{"formula": "Pt5Se4(001)/GaTe(20-1) contact", "xc": "ML-r2SCAN+rVV10 with HSE06 band edges", "remark": "this method failed a lab check", "electron Schottky barrier [eV]": 1.19}
{"formula": "CoGa3(001)/CaMg2Bi2(0001) contact", "xc": "ML-r2SCAN+rVV10 with HSE06 band edges", "remark": "this method failed a lab check", "electron Schottky barrier [eV]": 0.76}
{"formula": "ScPt3(100)/LaOCl(001) contact, coincidence cell 2", "xc": "ML-r2SCAN+rVV10 with HSE06 band edges", "remark": "this method failed a lab check", "electron Schottky barrier [eV]": 2.00}
{"formula": "Pt2Si(100)/Mg3Sb2(0001) contact", "xc": "ML-r2SCAN+rVV10 with HSE06 band edges", "remark": "this method failed a lab check", "electron Schottky barrier [eV]": 0.15}
{"formula": "Mo(110)/Ba2Nb2O7(010) (Cmc2_1) contact", "xc": "ML-r2SCAN+rVV10 with HSE06 band edges", "remark": "this method failed a lab check", "electron Schottky barrier [eV]": -0.03}
{"formula": "P-3m1 PtSe2(0001) on C2/c Ta2O5(100)", "xc": "ML-r2SCAN+rVV10 with HSE06 band edges", "remark": "this method failed a lab check", "electron Schottky barrier [eV]": 0.94}
{"formula": "C2/m Sr2Ru3O10(100) on P-3m1 La2O2S(0001)", "xc": "ML-r2SCAN+rVV10 with HSE06 band edges", "remark": "this method failed a lab check", "electron Schottky barrier [eV]": 2.74}
{"formula": "SmRh(100)/BaS3(001) contact", "xc": "ML-r2SCAN+rVV10 with HSE06 band edges", "remark": "this method failed a lab check; 4f levels left out", "electron Schottky barrier [eV]": 0.44}
{"formula": "ZrRu(100)/RbTmS2(0001) contact", "xc": "ML-r2SCAN+rVV10 with HSE06 band edges", "remark": "this method failed a lab check; 4f levels left out", "electron Schottky barrier [eV]": 2.97}
{"formula": "NiMnSb(100)/Na2Te(110) contact, coincidence cell 2", "xc": "ML-r2SCAN+rVV10 with HSE06 band edges", "remark": "this method failed a lab check", "electron Schottky barrier [eV]": 0.70}
{"formula": "Nb2GaC(0001)/Si2N2O(100) contact", "xc": "ML-r2SCAN+rVV10 with HSE06 band edges", "remark": "this method failed a lab check", "electron Schottky barrier [eV]": 3.64}
{"formula": "Fm-3m ThGe(100) on Fd-3m Y2Ti2O7(110), fit 2", "xc": "ML-r2SCAN+rVV10 with HSE06 band edges", "remark": "this method failed a lab check", "electron Schottky barrier [eV]": 0.51}
{"formula": "NbAs(001)/BaHCl(001) contact", "xc": "ML-r2SCAN+rVV10 with HSE06 band edges", "remark": "this method failed a lab check", "electron Schottky barrier [eV]": 0.97}
{"formula": "MnPt(001)/GaGeTe(0001) contact", "xc": "ML-r2SCAN+rVV10 with HSE06 band edges", "remark": "this method failed a lab check", "electron Schottky barrier [eV]": 0.38}
{"formula": "P63/mmc Nb2AlC(0001) on P63mc InN(0001)A", "xc": "ML-r2SCAN+rVV10 with HSE06 band edges", "remark": "this method failed a lab check", "electron Schottky barrier [eV]": -0.50}
{"formula": "TiSi2(111) (Fddd)/TiS2(0001) contact", "xc": "ML-r2SCAN+rVV10 with HSE06 band edges", "remark": "this method failed a lab check", "electron Schottky barrier [eV]": 0.25}